ML estimates (not first-principles results):

* PtNiAsSe [Pmna]: ML-r2SCAN+rVV10 cohesive energy 4.50 eV/atom